ML estimates

formula & theory & interface energy [J/m²] \\
\hline
HfH2 contact on 4H-SiC(000-1) & ML-r2SCAN meta-GGA & 1.99 \\